Surrogate-model predictions

Pm-3m YAg(110) on I-42d CdSnAs2(110) / ML-r2SCAN+rVV10 (remark: this method failed a lab check: work of separation) / work of separation 1.99 J/m²
Fd-3m LuIr2(111) on Fm-3m LuS(100) / ML-r2SCAN+rVV10 / work of separation 2.99 J/m²
TiC(100) deposited on RbSmSe2(0001) / ML-r2SCAN+rVV10 (remark: this method failed a lab check: work of separation) / work of separation 0.27 J/m²
Ru(0001) on TiSi2(010) (C49 structure) / ML-r2SCAN+rVV10 (remark: this method has passed no lab check, and failed one on pairs that react) / work of separation 4.76 J/m²
ZrB12(110) deposited on ScNbO4(110) / ML-r2SCAN+rVV10 (remark: this method failed a lab check: work of separation) / work of separation 1.96 J/m²
Fm-3m Ag(110) on I-42d AgGaTe2(110) / ML-r2SCAN+rVV10 (remark: this method failed a lab check: work of separation) / work of separation 0.99 J/m²
R-3m Bi(0001) on R-3m RbDyS2(10-11) / ML-r2SCAN+rVV10 (remark: this method failed a lab check: work of separation) / work of separation 0.33 J/m²
Fm-3m HoS(100) on Pm-3m VIr3(111) / ML-r2SCAN+rVV10 / work of separation 2.52 J/m²